Values estimated by a neural network

When orthorhombic Li5NCl2 [Immm] is calculated with ML-r2SCAN, the hole effective mass along the c axis is 10.4 m₀.

We ran ML-r²SCAN+rVV10 on orthorhombic Rb2ZrTe3 (rubidium zirconium telluride) [Cmcm] and found that its hole effective mass along the c axis is 0.181 m₀.